crystal	theory	remark	work of separation [J/m2]
rhombohedral CaCO$_{3}$(10$\bar{1}$4)/monoclinic LaTaO$_{4}$(001) junction	ML-r2SCAN+rVV10	this method failed a lab check	1.17
cubic Na$_{3}$OCl(110)/rhombohedral ZnSnF$_{6}$(01$\bar{1}$2) junction	ML-r2SCAN+rVV10	this method failed a lab check	0.59
cubic NbIr$_{3}$(100)/rhombohedral Sb$_{2}$Te$_{3}$(0001) junction	ML-r2SCAN+rVV10	this method failed a lab check	2.44
Pnma Na2S5(011) on P63/mmc Ru(10-10)	ML-r2SCAN+rVV10	this method failed a lab check	3.01
I4/mcm FeSn2(110) on Pnma BaSi2O5(100)	ML-r2SCAN+rVV10	this method failed a lab check	0.48
trigonal ZrS$_{2}$(0001)/rhombohedral MoS$_{2}$(0001) junction	ML-r2SCAN+rVV10	this method failed a lab check	0.30
cubic TiN(100)/trigonal Er$_{2}$O$_{2}$Se(01$\bar{1}$1) junction	ML-r2SCAN+rVV10	this method failed a lab check	0.95
hexagonal MoTe$_{2}$(0001)/cubic Rb$_{2}$TeCl$_{6}$(111) junction	ML-r2SCAN+rVV10	this method failed a lab check	0.26
cubic YZn(111)/monoclinic TaON(100) junction	ML-r2SCAN+rVV10	this method failed a lab check	2.39
orthorhombic PtF$_{4}$(010)/rhombohedral KLaS$_{2}$(0001) junction, fit 2	ML-r2SCAN+rVV10	this method failed a lab check	1.06
P-6m2 TaN(10-11) on R-3m La2GeI2(0001)	ML-r2SCAN+rVV10	this method failed a lab check	1.19
cubic HfRu(110)/cubic Li$_{2}$Te(110) junction	ML-r2SCAN+rVV10	this method failed a lab check	1.43
cubic TaN(100)/hexagonal SrP(10$\bar{1}$0) junction	ML-r2SCAN+rVV10	this method failed a lab check	1.45
I4/mmm Sr4As2O(001) on R-3 In6WO12(0001)	ML-r2SCAN+rVV10	this method failed a lab check	1.12
Fm-3m SrCl2(110) on Pnma SrCaGe(100)	ML-r2SCAN+rVV10	this method failed a lab check	0.76
rhombohedral As(0001)/rhombohedral CuGaO$_{2}$(01$\bar{1}$2) junction	ML-r2SCAN+rVV10	this method failed a lab check	0.52
R-3m BaNiF6(10-10) on Fm-3m Al(111), fit 2	ML-r2SCAN+rVV10	this method failed a lab check	3.58
Pm-3m TbHg(110) on Fm-3m LiCl(100)	ML-r2SCAN+rVV10	this method failed a lab check	0.47
cubic CaF$_{2}$(111)/orthorhombic GeS(100) junction	ML-r2SCAN+rVV10	this method failed a lab check	0.27
trigonal TiSe$_{2}$(0001)/cubic SiGe(110) junction	ML-r2SCAN+rVV10	this method failed a lab check	0.56
cubic Ta(110)/orthorhombic GdGaO$_{3}$(001) junction	ML-r2SCAN+rVV10	this method failed a lab check	2.91
cubic RuAl(111)/tetragonal Sr$_{2}$TiO$_{4}$(001) junction	ML-r2SCAN+rVV10	this method failed a lab check	1.54
P4/nmm LaCuOSe(101) on Fm-3m CaO(100)	ML-r2SCAN+rVV10	this method failed a lab check	0.78
cubic PrN(100)/cubic GaSb(110) junction	ML-r2SCAN+rVV10	this method failed a lab check	0.69
monoclinic Nb$_{2}$Se$_{3}$(10$\bar{1}$)/monoclinic In$_{2}$Si$_{2}$O$_{7}$(010) junction	ML-r2SCAN+rVV10	this method failed a lab check	0.66
orthorhombic SiS$_{2}$(010)/cubic GeTe(110) junction	ML-r2SCAN+rVV10	this method failed a lab check	0.20
hexagonal MnTe(10$\bar{1}$0)/tetragonal PbF$_{4}$(001) junction	ML-r2SCAN+rVV10	this method failed a lab check	1.94
rhombohedral Ba$_{2}$BiSbO$_{6}$(11$\bar{2}$0)/orthorhombic CdP$_{2}$(010) junction	ML-r2SCAN+rVV10	this method failed a lab check	0.92
I-42d SiO2(101) on Fddd BaAu2P4(001), fit 2	ML-r2SCAN+rVV10	this method failed a lab check	1.75
cubic BaNbO$_{3}$(111)/trigonal AgScSe$_{2}$(10$\bar{1}$0) junction	ML-r2SCAN+rVV10	this method failed a lab check	2.17
cubic YAg(110)/tetragonal Cu$_{2}$ZnGeSe$_{4}$(001) junction	ML-r2SCAN+rVV10	this method failed a lab check	2.14
tetragonal Ti$_{3}$Ge(101)/rhombohedral NaLuS$_{2}$(10$\bar{1}$4) junction	ML-r2SCAN+rVV10	this method failed a lab check	1.35